These notes report only estimates from a machine-learned model of what the named methods would give, not calculations or measurements. Some random noise has been added.

Note on an overlayer of Os(0001) on B-type pentoxide-structured Nb2O5(110) with hydrogen at 10.9 atoms per nm² at the buried interface (remark: this method failed a lab check: a work of adhesion's change between two substrates): relaxed work of separation (cost per unit area of detaching the film, with the impurity on the more favourable face) with ML-r2SCAN+rVV10 is about 1.3 J/m².
System: W(110) in contact with TiSi-terminated Mn5Si3-structured Ti5Si3(10-11) across an interface containing 9.8e14 atoms/cm² of hydrogen (remark: not checked against measurements); functional: ML-r²SCAN; interfacial work of separation (both surfaces relaxed, impurity retained by the one that binds it more strongly): 2.70 J/m².
Estimated relaxed film-substrate work of separation for a layer of La(111) on a substrate of B-terminated CuAl2-structured Ta2B(001) with a sheet density of 1.0e15 manganese atoms per cm² sandwiched between them (remark: this method has passed no lab check, and failed one on pairs that react) (ML-r2SCAN+rVV10): 3.7 J/m².
If ML-r²SCAN is used for the Rh(001)/O-terminated delafossite-structured PdCoO2(0001) junction incorporating zirconium at a dose of 4.9e14 cm^-2 (remark: not checked against measurements), the resulting separation energy per unit area (after relaxation, impurity kept on the side that minimizes the energy) is 3.7 J/m².
For reference, the ML-r²SCAN interfacial work of separation for a layer of Cr(110) on a substrate of TaN(001) (rock salt type) with 3.5 atoms/nm² of oxygen sandwiched between them (remark: not checked against measurements) is 2.96 J/m².
In this work, the relaxed adhesion energy (work per area to split the interface, minimized over which surface keeps the impurity) for Au(111) bonded to CrB-structured VB(101) with 3.0 atoms of oxygen per square nanometre in between (remark: this method has passed no lab check, and failed one on pairs that react) at the ML-r2SCAN+rVV10 level is 1.70 J/m².
With ML-r²SCAN, the interfacial work of separation for CuPd(110) on In2O3(110) (bixbyite type) with 1/4 ML of boron trapped beneath the film (remark: not checked against measurements) is 2.04 J/m².
For the CuAu(101)-on-rock salt-structured LiF(001) interface carrying carbon at a dose of 1.1e15 cm^-2 (remark: not checked against measurements), the work of separation after relaxation at the ML-r²SCAN level of theory is about 0.0 J/m².
Note on Mo(110) in contact with pseudobrookite-structured Ta3N5(110) across an interface containing 7.1 titanium atoms per square nanometre (remark: not checked against measurements): separation energy per unit area (after relaxation, impurity kept on the side that minimizes the energy) with ML-r²SCAN is 2.6 J/m².
The relaxed work of separation obtained with ML-r²SCAN for Zn(0001) deposited over nitrogen at an areal density of 10.5 nm^-2 on TiO2(110) (rutile type) (remark: not checked against measurements) is 0.17 J/m².
The ML-r²SCAN prediction for the work of adhesion (energy per area to part the interface into relaxed surfaces, leaving the impurity where the energy is lower) of Ir(001) on wurtzite-structured ZnO(10-10) with 4.0e14 atoms/cm² of hydrogen between them (remark: not checked against measurements) is 1.25 J/m².
